# Learned estimates of DFT results for possibly hypothetical materials

We ran ML-HSE06 on C18H14Ag4Nb2O2 (P-1) and found that its predicted band gap is 2.70 eV.
We ran ML-r2SCAN+rVV10 on the (001) surface of Gd(BrO3)(OH)2 (P21) (from the bulk band edges) and found that its ionization potential is 7.91 eV.
When Mo2InN (P63/mmc) is calculated with ML-r2SCAN (remark: without LO-TO splitting), the highest zone-center phonon is 559 cm-1.
We ran ML-r2SCAN on TiHgMoAs₄Se₂ (C2/c) and found that its bulk modulus is 52 GPa.
When Hf2Fe3Si4O12 (Fdd2) is calculated with ML-r2SCANh, the predicted band gap is 2.38 eV.
We ran ML-HSE06 with spin–orbit coupling on the ZnCdS (18.75% Zn)/InGaAs (25% In) heterojunction, strained to GaAs (001) (remark: this method failed a lab check) and found that its hole barrier from the first layer into the second is -1.49 eV.
When S vacancy in Li3Y3TiS8 (R-3m) (in the growth that favours it most) is calculated with ML-r2SCAN+rVV10 with HSE06 band edges (remark: further charges may be stable), the formation energy with Fermi level in mid gap is 0.49 eV.
We ran ML-r2SCAN+rVV10 with HSE06 band edges on the tetragonal Zr₅Te₄(110)/cubic CrN(100) interface (remark: this method failed a lab check) and found that its electron barrier is 0.47 eV.
We ran ML-r2SCAN+rVV10 on Li₂SnBr₆ (R3̄) and found that its electron effective mass is 1.14 m_e.
We ran ML-r2SCAN on ReMnGe₂ (P6₃/mmc) and found that its shear modulus is 80 GPa.
We ran ML-r2SCAN+rVV10 on a neutral Va_Cl center in RbSn₂Cl₅ (I4/mcm) (chlorine chemical potential at its upper limit) and found that its formation energy is 3.29 eV.
We ran ML-r2SCAN on the ordered KGa₀.₅Al₀.₅O₂ (100) surface (P2/m) and found that its surface energy is 0.54 J/m2.